crystal & space group & case & method & result \\
\hline
ZrSc2O & Cmmm & Sc–Zr exchange defect, charge: 0 & ML-r2SCAN meta-GGA & close anti-site pair energy 0.38 eV \\
Y4GaCu3Pt2 & C2/m & - & ML-GGA-PBEsol & shear modulus G 26.4 GPa \\